Estimated by a model fitted to DFT

ML-estimated r2SCAN+rVV10 run on P4/mmm CuAu(110) on P6/mmm SrPd5(10-10) finished: ideal work of separation = 2.9 J m⁻²
ML-estimated r2SCAN+rVV10 run on tetragonal YSi₂(001) grown on cubic SrN₂O₆(100) (remark: this method failed a lab check: work of separation) finished: ideal work of separation = 2 J m⁻²